Estimates for ideal, clean interfaces

- FeSi₂(110) [Cmce] with a Pt₂Si(100) [I4/mmm] overlayer: ML-estimated r2SCAN+rVV10 (remark: this method failed a lab check: work of separation) work of separation 3.1 J/m²
- P4/nmm BiOCl(001) on Pna21 BiInO3(100): ML-estimated r2SCAN+rVV10 work of separation 0.3 J/m²